crystal	symmetry	functional	Tr(κ_L)/3 of the isotopically pure material at room temperature (BTE, r2SCAN functional) [W m-1 K-1]
MgHg2TeS2	P21	ML-r2SCAN	0.52